Learned estimates of DFT results for materials that may not exist (not first-principles results)

According to ML-DFT-r2SCAN, Sc3O2Br5 [Pnma] (at 300 K) has a kL (no isotope scattering) of 1.8 W m-1 K-1.
According to ML-r2SCAN+rVV10, Na2HgSiS4 [No. 121] has an isotopically pure average lattice thermal conductivity at 300 K (r2SCAN, BTE) of 0.8 W m-1 K-1.
According to ML-DFT-r2SCAN, La3MgAlSe7 [No. 173] (at a temperature of 300 K) has a kL (no isotope scattering) of 1.4 W m-1 K-1.
At the ML-DFT-r2SCAN level, Ca3Cu4Ge3As4P10 [No. 107] shows an isotopically pure average lattice thermal conductivity at 300 K (r2SCAN, BTE) of 0.9 W m-1 K-1.
At the ML-r2SCAN+rVV10 level, Ag3Sn5P6 [No. 217] (temperature: 300) shows an isotopically pure average lattice thermal conductivity at 300 K (r2SCAN, BTE) of 0.6 W m-1 K-1.
At the ML-r2SCAN+rVV10 level, Ba6OSe3S2 [Fddd] (at 300 K) shows a kL (no isotope scattering) of 1.8 W m-1 K-1.
At the ML-r2SCAN+rVV10 level, C3H7N3O3S [P21/c] (at 300 K) shows a kL (no isotope scattering) of 1.7 W m-1 K-1.
At the ML-DFT-r2SCAN level, Li2ZnS2 [No. 72] (at a temperature of 300 K) shows a kL (no isotope scattering) of 3.1 W m-1 K-1.
According to ML-r2SCAN+rVV10, KLuZn2Se4 [No. 167] (at a temperature of 300 K) has a kL (no isotope scattering) of 2.5 W m-1 K-1.
According to ML-DFT-r2SCAN, AgCuF3 [No. 140] (at a temperature of 300 K) has a kL (no isotope scattering) of 1.3 W m-1 K-1.
At the ML-DFT-r2SCAN level, Ag2(NO3)Br [No. 62] (temperature: 300) shows an isotopically pure average lattice thermal conductivity at 300 K (r2SCAN, BTE) of 0.5 W m-1 K-1.
At the ML-DFT-r2SCAN level, VCr2InRhS7 [No. 12] (at a temperature of 300 K) shows a kL (no isotope scattering) of 5 W m-1 K-1.
According to ML-DFT-r2SCAN, Sr21ZnW8O46 [Cc] (at 300 K) has a kL (no isotope scattering) of 1.3 W m-1 K-1.
According to ML-DFT-r2SCAN, LaAsO4 [No. 60] has an isotopically pure average lattice thermal conductivity at 300 K (r2SCAN, BTE) of 3.1 W m-1 K-1.
According to ML-DFT-r2SCAN, BaYGaO4 [No. 19] (at a temperature of 300 K) has a kL (no isotope scattering) of 2.6 W m-1 K-1.
At the ML-r2SCAN+rVV10 level, Al3SbSe3 [No. 8] (at a temperature of 300 K) shows a kL (no isotope scattering) of 8 W m-1 K-1.
According to ML-r2SCAN+U, Sr2Ti5Fe2SO17 [No. 2] (at a temperature of 300 K) has a kL (no isotope scattering) of 2.4 W m-1 K-1.
According to ML-DFT-r2SCAN, MgSc2S4 [R3m] (at 300 K) has a kL (no isotope scattering) of 9 W m-1 K-1.
According to ML-r2SCAN+U, K2Te(H2P2O7)2·2H2O [No. 2] (at a temperature of 300 K) has a kL (no isotope scattering) of 0.9 W m-1 K-1.
According to ML-r2SCAN+rVV10, argyrodite-type Ag7AsS6 (at a temperature of 300 K) has a kL (no isotope scattering) of 0.31 W m-1 K-1.
At the ML-r2SCAN+D4 level, CdGaAlSnP4 [No. 2] shows an isotopically pure average lattice thermal conductivity at 300 K (r2SCAN, BTE) of 21 W m-1 K-1.
According to ML-r2SCAN+rVV10, ScPS4 [No. 2] (at a temperature of 300 K) has a kL (no isotope scattering) of 3 W m-1 K-1.
According to ML-r2SCAN+rVV10, ZrSn2P4 [No. 55] (at a temperature of 300 K) has a kL (no isotope scattering) of 7 W m-1 K-1.
At the ML-DFT-r2SCAN level, Mg2ZnSe2O [No. 36] shows an isotopically pure average lattice thermal conductivity at 300 K (r2SCAN, BTE) of 9 W m-1 K-1.
At the ML-DFT-r2SCAN level, KLiBeCl4 [No. 11] shows an isotopically pure average lattice thermal conductivity at 300 K (r2SCAN, BTE) of 0.8 W m-1 K-1.
At the ML-DFT-r2SCAN level, FrBa2Zn2F9 [No. 160] (at a temperature of 300 K) shows a kL (no isotope scattering) of 1.1 W m-1 K-1.
At the ML-r2SCAN+rVV10 level, ordered Al0.0625In0.5Ga0.4375AgTe2 [No. 123] (temperature: 300) shows an isotopically pure average lattice thermal conductivity at 300 K (r2SCAN, BTE) of 0.7 W m-1 K-1.
According to ML-DFT-r2SCAN, Mg2AlSbN4 [Pmn21] (at 300 K) has a kL (no isotope scattering) of 63 W m-1 K-1.
According to ML-DFT-r2SCAN, RbCaVO4 [P-1] (temperature: 300) has an isotopically pure average lattice thermal conductivity at 300 K (r2SCAN, BTE) of 1.1 W m-1 K-1.
According to ML-r2SCAN+rVV10, Li2HgSnTe4 [I-42m] (temperature: 300) has an isotopically pure average lattice thermal conductivity at 300 K (r2SCAN, BTE) of 1.6 W m-1 K-1.
At the ML-DFT-r2SCAN level, Ni3(OH)2F4 [No. 14] (at a temperature of 300 K) shows a kL (no isotope scattering) of 7 W m-1 K-1.
According to ML-DFT-r2SCAN, ZnHf4(AsO4)6 [No. 148] (at a temperature of 300 K) has a kL (no isotope scattering) of 1.3 W m-1 K-1.